Machine-learning estimates, not calculations

formula & method & work of separation [J/m²] \\
\hline
orthorhombic Mo$_{2}$C(101)/tetragonal MoSi$_{2}$(101) & ML-predicted r2SCAN+rVV10 & 4.1 \\